Compound, Method, Density [g/cm³]
a-S49Si51, an ML model of a learned potential, 2.1